Estimates for ideal, clean interfaces

* Fm$\bar{3}$m NaCl (100) on P4$_{1}$2$_{1}$2 MgAs$_{4}$ (101): surrogate r2SCAN+rVV10 interfacial work of separation 0.38 J/m2
* Pm$\bar{3}$m KMgF$_{3}$ (100) on P2$_{1}$/c As$_{2}$S$_{3}$ (010): surrogate r2SCAN+rVV10 interfacial work of separation 0.24 J/m2